Machine-learning estimates, not calculations

TiIr3(111) [Pm-3m] deposited on Ta2C(01-11) [P-3m1] | ML-r2SCAN+rVV10 | work of separation: 4.71 J/m²
VIr3(100) [Pm-3m] deposited on HfZrO4(001) [P-1] [baddeleyite (001)] | ML-r2SCAN+rVV10 (remark: this method failed a lab check: work of separation) | work of separation: 3.1 J/m²
Ti2O(10-10) [P-3m1] deposited on Mo3Si(100) [Pm-3n] | ML-r2SCAN+rVV10 | work of separation: 5.42 J/m²
CuAu(101)/BaWO4(001) interface | ML-r2SCAN+rVV10 (remark: this method failed a lab check: a work of adhesion's change between two substrates) | work of separation: 0.61 J/m²
Pd(111) [Fm-3m] deposited on AgAlTe2(101) [I-42d] | ML-r2SCAN+rVV10 (remark: this method failed a lab check: work of separation) | work of separation: 2.23 J/m²
DyH2(111) [Fm-3m] deposited on FePt(001) [P4/mmm] | ML-r2SCAN+rVV10 | work of separation: 2.76 J/m²
Pm-3m TbHg(100) on R-3 NiTiO3(0001) | ML-r2SCAN+rVV10 (remark: this method failed a lab check: work of separation) | work of separation: 3.42 J/m²
PtCoO2(0001) [R-3m] deposited on SrTiO3(100) [Pm-3m] | ML-r2SCAN+rVV10 (remark: this method failed a lab check: work of separation) | work of separation: 3.01 J/m²
InOF(011) [Fddd] deposited on CaO(100) [Fm-3m] | ML-r2SCAN+rVV10 | work of separation: 0.98 J/m²
ScAs(100) [Fm-3m] deposited on TmOI(001) [P4/nmm] | ML-r2SCAN+rVV10 (remark: this method failed a lab check: work of separation) | work of separation: 0.47 J/m²
F-43m AlSb(111)B on R-3c CaCO3(0001) | ML-r2SCAN+rVV10 | work of separation: 0.74 J/m²
P(010) [Cmce] deposited on MgAl2Se4(0001) [R-3m] | ML-r2SCAN+rVV10 | work of separation: 0.23 J/m²
AgScO2(01-12) [R-3m] deposited on K2SiF6(111) [Fm-3m] | ML-r2SCAN+rVV10 | work of separation: 0.37 J/m²
Fe4N(110) [Pm-3m] deposited on InTe(110) [Fm-3m] | ML-r2SCAN+rVV10 | work of separation: 1.88 J/m²
LiPb(11-20) [R-3m] deposited on HfPdSn(110) [F-43m] | ML-r2SCAN+rVV10 (remark: this method failed a lab check: work of separation) | work of separation: 1.81 J/m²
LuMg(111) [Pm-3m] deposited on SiC(111)B [F-43m] | ML-r2SCAN+rVV10 (remark: this method failed a lab check: work of separation) | work of separation: 3.78 J/m²
Y5Ge3(10-10) [P6_3/mcm] deposited on PtSn(10-11) [P6_3/mmc] | ML-r2SCAN+rVV10 | work of separation: 3.2 J/m²
TaN(11-20) [P-62m] deposited on Th(110) [Fm-3m] | ML-r2SCAN+rVV10 | work of separation: 3.02 J/m²
P21/c Pd7Se2(10-1) on I4/mcm TiSb2(101) | ML-r2SCAN+rVV10 | work of separation: 2.6 J/m²
SiO2(001) [P4_12_12] deposited on SrSe(100) [Fm-3m] | ML-r2SCAN+rVV10 | work of separation: 1.07 J/m²
TiGa3(001) [I4/mmm] deposited on CdZnTe2(100) [P-4m2] [zincblende (110)] | ML-r2SCAN+rVV10 (remark: this method failed a lab check: work of separation) | work of separation: 1.15 J/m²
LiBr(110) [Fm-3m] deposited on LaYO3(001) [Pnma] | ML-r2SCAN+rVV10 | work of separation: 0.79 J/m²
Pd(111) [Fm-3m] deposited on Sr2NI(10-14) [R-3m] | ML-r2SCAN+rVV10 (remark: this method failed a lab check: work of separation) | work of separation: 1.49 J/m²
TiAl3(101) [I4/mmm] deposited on PdCoO2(0001) [R-3m] | ML-r2SCAN+rVV10 | work of separation: 5.26 J/m²
NiAl(110)/Nb2O5(111) interface | ML-r2SCAN+rVV10 (remark: this method failed a lab check: a work of adhesion's change between two substrates) | work of separation: 1.07 J/m²
Bi(01-12) [R-3m] deposited on BaSnO3(100) [Pm-3m] | ML-r2SCAN+rVV10 (remark: this method failed a lab check: work of separation) | work of separation: 0.71 J/m²
TiN(001)/Li3PO4(010) interface | ML-r2SCAN+rVV10 (remark: this method failed a lab check: a work of adhesion's change between two substrates) | work of separation: 0.69 J/m²
CaCd2P2(10-11) [P-3m1] deposited on HfO2(10-1) [P2_1/c] | ML-r2SCAN+rVV10 | work of separation: 1.01 J/m²
Y(0001)/ZrO2-terminated BaZrO3(001) interface | ML-r2SCAN+rVV10 (remark: this method failed a lab check: a work of adhesion's change between two substrates) | work of separation: 1.66 J/m²
Pnma HfSi(001) on P4/mbm Hf3Si2(110) | ML-r2SCAN+rVV10 | work of separation: 3.47 J/m²
P-4m2 Ga2AsP(100) [zincblende (110)] on P4/nmm SnO(001) | ML-r2SCAN+rVV10 | work of separation: 0.5 J/m²
SrPd5(11-21) [P6/mmm] deposited on La2GeI2(0001) [R-3m] | ML-r2SCAN+rVV10 (remark: this method failed a lab check: work of separation) | work of separation: 0.72 J/m²